Neural-network predictions

Formula & Symmetry & Functional & Birefringence in the long-wavelength limit \\
\hline
NdBaBO4 & P1, #1 & ML-r2SCAN shifted to the HSE06 gap & 0.030 \\
TlZnNaBr6 & P-31c, #163 & ML-r2SCAN+rVV10 shifted to the HSE06 gap & 0.046 \\
Cs2KPSe3S & Cm, #8 & ML-r2SCAN+rVV10 shifted to the HSE06 gap & 0.054 \\
KRbPbCl6 & P312 & ML-r2SCAN+rVV10 shifted to the HSE06 gap & 0.0121 \\
Y3ScGa2Bi2S12 & Cc & ML-r2SCAN shifted to the HSE06 gap & 0.054 \\
CuLiF3 & P21/c, #14 & ML-r2SCAN shifted to the HSE06 gap & 0.065 \\
Mg2Si3As8O23 & Fdd2, #43 & ML-r2SCAN shifted to the HSE06 gap & 0.039 \\
BiNiTaO6 & P42nm & ML-r2SCAN+U shifted to the HSE06 gap & 0.135 \\
OsPtSrO6 & P312, #149 & ML-r2SCAN+U shifted to the HSE06 gap & 0.87 \\
Rb4HCl3 & Cmmm, #65 & ML-r2SCAN shifted to the HSE06 gap+SOC & 0.0027 \\
Tb10La15Rb2Cs3O40 & I4mm, #107 & ML-r2SCAN shifted to the HSE06 gap & 0.0126 \\
Nd4Na5Si4O16F & I-4, #82 & ML-r2SCAN+rVV10 shifted to the HSE06 gap & 0.0076 \\
FeHfO3 & C2/m, #12 & ML-r2SCAN+U shifted to the HSE06 gap & 0.066 \\
C24H34O2Se2 & P-1, #2 & ML-r2SCAN+rVV10 shifted to the HSE06 gap & 0.29 \\
AuK5Se12 & P21, #4 & ML-r2SCAN+rVV10 shifted to the HSE06 gap & 0.42 \\
PbGe7O16 & P1, #1 & ML-r2SCAN shifted to the HSE06 gap & 0.041 \\
Ga2SrO4 & Pnma, #62 & ML-r2SCAN shifted to the HSE06 gap & 0.028 \\
Na3TlS2O8 & P2, #3 & ML-r2SCAN shifted to the HSE06 gap & 0.0142 \\
ZrCaN2 & P4/nmm, #129 & ML-r2SCAN shifted to the HSE06 gap & 0.099 \\
V3O7F & Cmmm, #65 & ML-r2SCAN shifted to the HSE06 gap & 0.39 \\
Sc2SrSe4 & Pnma, #62 & ML-r2SCAN+rVV10 shifted to the HSE06 gap & 0.081 \\
MnAs2Te4 & C2/m, #12 & ML-r2SCAN+rVV10 shifted to the HSE06 gap & 0.74 \\
Y4Zr3GeS2O16 & R3 & ML-r2SCAN+rVV10 shifted to the HSE06 gap & 0.035 \\
B13H11MnNO4 & Cc & ML-r2SCAN+rVV10 shifted to the HSE06 gap & 0.062 \\